Estimates for ideal, clean interfaces

P63/mmc Pm(0001) on I4/m Ti5Te4(110) was studied in ML-estimated r2SCAN+rVV10, where its separation work equals 1.73 J/m^2.
Within ML-estimated r2SCAN+rVV10, CoAl(110) on top of HfGeO4(112) (remark: this method failed a lab check: a work of adhesion's change between two substrates) is found to have an ideal work of separation (W_sep) of 2.21 J/m^2.
Within ML-estimated r2SCAN+rVV10, a film of orthorhombic AlTaO4(010) on rhombohedral FeBO3(10-11) is found to have a separation work of 1.63 J/m^2.
I-4 Ni3P(101) on Pnnm RuSb2(110) was studied in ML-estimated r2SCAN+rVV10 (remark: this method failed a lab check: work of separation), where its separation work equals 2.49 J/m^2.